LaNi₂Al₂ (P4/nmm), neutral V_Ni center, Ni-rich conditions
functional: ML-r2SCAN
formation energy: 1.06 eV

Sc2SnSe (R-3m), neutral Se vacancy, Se-rich
functional: ML-r2SCAN+rVV10
formation energy: 4.74 eV